| compound | functional | result |
|---|---|---|
| C2/c SrSiO3(10-1) on top of P42/mnm SnO2(100) | ML-r2SCAN+rVV10 with HSE06 band edges | valence band offset E_v(SrSiO3) − E_v(SnO2) -0.21 eV |
| Pnma LaLuO3(100) on top of P42/mnm SnO2(100) | ML-r2SCAN+rVV10 with HSE06 band edges | valence band offset E_v(LaLuO3) − E_v(SnO2) 0.54 eV |
| P63/mmc BN(0001) on top of Pnma SrZnO2(100) | ML-r2SCAN+rVV10 with HSE06 band edges | valence band offset E_v(BN) − E_v(SrZnO2) -1.69 eV |
| Pnnm CaCl2(010) on top of R-3m BaSiF6(11-20) | ML-r2SCAN+rVV10 with HSE06 band edges | valence band offset E_v(CaCl2) − E_v(BaSiF6) 2.72 eV |
| R3m InSe(0001) on top of P-4m2 AlInP2(001) [zincblende (100)] | ML-r2SCAN+rVV10 with HSE06 band edges | valence band offset E_v(InSe) − E_v(AlInP2) -0.85 eV |
| P63/mmc LaSeF(0001) on top of P41212 SiO2(001) | ML-r2SCAN+rVV10 with HSE06 band edges | valence band offset E_v(LaSeF) − E_v(SiO2) 3.30 eV |
| I-42d ZnSnSb2(101) on top of Fd-3m La2Sn2O7(100) | ML-r2SCAN+rVV10 with HSE06 band edges | valence band offset E_v(ZnSnSb2) − E_v(La2Sn2O7) 3.11 eV |
| C2/m Al2O3(100) on top of Pm-3m BaSnO3(110) | ML-r2SCAN+rVV10 with HSE06 band edges | valence band offset E_v(Al2O3) − E_v(BaSnO3) 0.67 eV |
| Fm-3m BaSe(100) on top of Pa-3 ZnSe2(110) | ML-r2SCAN+rVV10 with HSE06 band edges | valence band offset E_v(BaSe) − E_v(ZnSe2) -0.31 eV |
| I4/mcm TlInSe2(100) on top of R-3 Y6WO12(11-20) | ML-r2SCAN+rVV10 with HSE06 band edges | valence band offset E_v(TlInSe2) − E_v(Y6WO12) 1.07 eV |
| Fm-3m GeTe(100) on top of F-43m BAs(111)B | ML-r2SCAN+rVV10 with HSE06 band edges | valence band offset E_v(GeTe) − E_v(BAs) 0.27 eV |
| P63/mmc InGaO3(0001) on top of C2/c BiVO4(010) | ML-r2SCAN+rVV10 with HSE06 band edges | valence band offset E_v(InGaO3) − E_v(BiVO4) -0.68 eV |
| P21/c HfO2(11-1) on top of Pm-3m RbHgF3(110) | ML-r2SCAN+rVV10 with HSE06 band edges | valence band offset E_v(HfO2) − E_v(RbHgF3) 0.16 eV |
| Pm-3m CsBr(110) on top of R-3c Al2O3(01-12), coincidence cell 2 | ML-r2SCAN+rVV10 with HSE06 band edges | valence band offset E_v(CsBr) − E_v(Al2O3) 0.87 eV |
| Ia-3d Y3Al5O12(110) on top of Pmc21 AlGaN2(100) [wurtzite (11-20)] | ML-r2SCAN+rVV10 with HSE06 band edges | valence band offset E_v(Y3Al5O12) − E_v(AlGaN2) -1.60 eV |
| I41/amd ZrSiO4(100) on P-421m AgYTe2(100) | ML-r2SCAN+rVV10 with HSE06 band edges | valence band offset E_v(ZrSiO4) − E_v(AgYTe2) -4.11 eV |